Estimates, from a fitted model

Columns: ML-estimated elastic modulus [GPa]; ML-estimated melting point [kelvins]; ML-estimated formation enthalpy [eV/atom]; ML-estimated thermal conductivity [W/(m K)]; ML-estimated volume per atom [Å³]
Er₀.₆₆₀₃Nd₀.₀₀₆₇Yb₀.₆₆₇Lu₀.₆₆₇Si₂O₇ 190 2192 -3.54 4.26 12.60
V₆.₉₆Cr₀.₀₄Co₆ 200 1682 -0.18 19.4 12.28
Al₀.₈As₀.₂ 100 964 -0.14 22.9 19.49
HfTiWC3 480 3149 -0.76 16.9 10.99
SmTi₂S 130 1902 -1.08 8.9 19.21
ScAg₃I₆O₁₈ 42 767 -0.63 0.68 15.28
LiInFe4O8 160 1581 -1.81 5.4 10.92
Ba(HSe)2 22 784 -1.01 2.01 24.0
Nb₇Fe₆ 230 1728 -0.09 8.5 14.54
Na₃YFeSb₂P 54 1182 -0.64 1.51 24.6
CoMn₃Ti₄O₁₂ (Im3̄, No. 204) 190 1662 -2.75 2.72 10.76
Cr₀.₈₅Ti₀.₁₅CoNi 230 1448 -0.06 16.5 11.52
Ce6As 43 997 -0.46 2.66 31.0
Au2S2O7 (Pba2) 33 563 -0.94 2.15 14.00
ErZnSi 150 1676 -0.66 13.8 19.20
ZnSiC2 280 1748 0.04 18.2 11.20
Ta0.8V0.2C 505 3522 -0.69 25.8 10.74
Zr₀.₈₅Ti₀.₁₅N₀.₉₃₅ 390 3137 -1.91 53 11.76
Ce₃Cr₂S₉ 90 1624 -1.68 1.48 20.3
Sr₃Cl(CO)₃ 55 1418 -2.11 2.04 17.04
AlAu₅ 66 1055 -0.16 46.1 16.50
Si₁.₅MnGa₁.₅ 190 1097 -0.22 10.1 14.46
Ti₁.₄CoH₆C₅.₆N₄ 39 689 -0.19 2.41 11.55
Ni0.17Fe0.83Ge 180 1164 -0.14 4.24 13.38